Learned estimates of DFT results for real and hypothetical materials (not simulated directly).

| formula | space group | theory | mean linear thermal expansion coefficient at room temperature from r2SCAN [×10⁻⁶ K⁻¹] |
|---|---|---|---|
| Ca5Zr2SnO10 | Ibca | ML-r2SCAN, quasi-harmonic to first order | 9.5 |
| TiAuRh2 | P-1 | ML-r2SCAN, quasi-harmonic to first order | 10.3 |